Machine-learning estimates, not calculations

## P3̄1m BaSb₂O₆(101̄2) deposited on P2/c YTaO₄(001)
estimated r²SCAN+rVV10 results
W_sep: 1.5 J/m2

## I4/mmm WSi₂(001) deposited on Cmc2₁ MoP₂(010)
estimated r²SCAN+rVV10 results
W_sep: 2.4 J/m2